# Properties predicted by machine learning for real and hypothetical materials

Calculations on C5H4CuN3O (Pnma) with ML-r²SCAN+rVV10 yield an energy of formation of -0.02 eV/atom.

With ML-r²SCAN, we obtain for rhombohedral Bi2Te2O (R-3m, no. 166) an energy of formation of -0.54 eV/atom.

With ML-r²SCAN+rVV10, we obtain for hexagonal Pd3Ni3GaIn (P63/mmc, no. 194) an energy of formation of -0.26 eV/atom.

Calculations on Cr2NiIr (P4/mmm) with ML-r²SCAN yield an energy of formation of -0.11 eV/atom.

Calculations on triclinic Se17H16Br2N2S2Mg (P-1, no. 2) with ML-r²SCAN+rVV10 yield an energy of formation of -0.23 eV/atom.

Calculations on La5Sc2Fe2Mo2Pd4 (I4/mmm) with ML-r²SCAN yield an energy of formation of -0.32 eV/atom.

Calculations on tetragonal ordered FeGe0.8Sn0.2 (P4/mmm, no. 123) with ML-r²SCAN yield an energy of formation of 0.19 eV/atom.

With ML-r²SCAN, we obtain for Ta3Fe2Os15Au3 (I212121) an energy of formation of 0.00 eV/atom.